Machine-learning estimates for real and hypothetical materials (not simulated directly).

When hexagonal Hf(10-10) on TiO2(112) [I41/amd] is calculated with ML-r²SCAN+rVV10 with HSE06 band edges (remark: this method failed a lab check), the Schottky barrier height for holes is 3.45 eV.